crystal, theory, remark, result
non-crystalline Ge58As28Ga14, ML-r2SCAN+D3, a learned potential made the glass, E_form -0.2 eV/atom
bilayer Mg2In2S5, ML-r2SCAN+rVV10, this method failed a lab check, work of separation W_sep 0.33 J m-2